ML-HSE06 hybrid DFT gives the H_{i} defect in orthorhombic InPO4 in No. 63 (remark: further charges may be stable) a (+/0) charge transition level above the VBM of 4.08 eV.
ML-r2SCAN meta-GGA predicts that TaNi on amorphous ZrO2 (remark: a learned potential made the glass) has a rigid work of separation of 3.24 J/m^2.
ML-r2SCAN+rVV10 predicts that tetragonal Sr3SnPtSe4S3 in No. 111 has an isotope-pure κph at T = 300 K, averaged over directions (BTE, r2SCAN) of 0.96 W m⁻¹ K⁻¹.
ML-r2SCAN+rVV10 with HSE06 band edges predicts that hexagonal YCuO2(11-22) on top of CsCl-type TlCl(110) has a valence band lineup (YCuO2 measured from TlCl) of 0.63 eV.